These calculated values have been blurred a little, so none is exact.

This section concerns the B_Si defect coordinated to 1 Ge and 3 Si at site 1 in plane 5 of Si0.5Ge0.5/a-Ti0.33(Si,Ge)0.67 junction sample 4, whose change in electron Schottky barrier height in approximate r2SCAN (VASP, relaxed, k points: 6) is about 1.06 eV.
The approximate HSE06 (VASP, unrelaxed) functional places the change in electron Schottky barrier height for B for Ge in the film (site 3, with 5 Ti, 1 Ge and 1 Si as neighbours) at a contact of amorphous Ti0.50(Si,Ge)0.50 on Si0.5Ge0.5, sample 13 at about 0.1 eV.
In the approximate r2SCAN (VASP, relaxed, k points: 4) description of As in a void of the film (site 3, with 2 Ti and 6 Si as neighbours) at a contact of amorphous Ti0.50Si0.50 on Si, sample 6, the change in electron Schottky barrier height is about 0.17 eV.
With the approximate r2SCAN (VASP, relaxed) functional, the change in electron Schottky barrier height for B for Si in the film (site 1, with 2 Ti and 4 Si as neighbours) at a contact of amorphous Ti0.50Si0.50 on Si, wide sample 4 works out to about 0.13 eV.
The approximate r2SCAN (Ansatz, unrelaxed, k points: 2, spin orbit: False) functional places the change in electron Schottky barrier height for In for Si in plane 1 (site 1, with 3 Ti, 2 Ge and 1 Si as neighbours) at a contact of amorphous Ti0.62(Si,Ge)0.38 on Si0.5Ge0.5, sample 3 at 0.11 eV.
